formula	functional	remark	result
amorphous Si87La13 oxynitride with 36% N	ML-DFT-r2SCAN	a learned potential made the glass	formation energy -2.3 eV/atom
Sb$_3$Mn/a-HfSiO$_4$ stack	ML-DFT-r2SCAN	a learned potential made the glass; this method failed a lab check	effective work function of the metal on the dielectric 4.7 eV